Machine-learning estimates, not calculations

## monoclinic HfO2 in P21/c, Hf in place of one O atom paired with substitutional Mn on the Hf sublattice
ML-predicted HSE06 results
fixed-charge binding energy for Hf_O(+4) + Mn_Hf(-1) → Hf_O–Mn_Hf(+3): 3.63 eV